Properties predicted by machine learning (not simulated directly).

amorphous Y50As50 oxynitride with 9% N; ML-r2SCAN (remark: a learned potential made the glass); energy of formation: -2.7 eV/atom
amorphous 83.7SiO$_{2}$·14.5Sc$_{2}$O$_{3}$·1.7Y$_{2}$O$_{3}$; ML-r2SCAN (remark: a learned potential made the glass); energy of formation: -3.1 eV/atom
amorphous La35Al27Si25Y13 oxide; ML-r2SCAN (remark: a learned potential made the glass); energy of formation: -3.4 eV/atom
amorphous As82Mg9Ti9 oxide; ML-r2SCAN (remark: a learned potential made the glass); energy of formation: -2.0 eV/atom
amorphous 40.5Al$_{2}$O$_{3}$·31.9La$_{2}$O$_{3}$·27.6SiO$_{2}$; ML-r2SCAN (remark: a learned potential made the glass); energy of formation: -3.4 eV/atom
amorphous Si$_{0.58}$Mg$_{0.42}$O$_{1.229}$N$_{0.234}$; ML-r2SCAN (remark: a learned potential made the glass); energy of formation: -2.6 eV/atom
amorphous Ti62Si38 oxynitride with 31% N; ML-r2SCAN (remark: a learned potential made the glass); energy of formation: -2.3 eV/atom
amorphous 49Sc$_{2}$O$_{3}$·31Ta$_{2}$O$_{5}$·20Al$_{2}$O$_{3}$; ML-r2SCAN (remark: a learned potential made the glass); energy of formation: -3.2 eV/atom